Formula & Theory & Remark & Work of separation [J/m²] \\
\hline
bilayer of InBS$_3$ & ML-r²SCAN+rVV10 & this method failed a lab check & 0.273 \\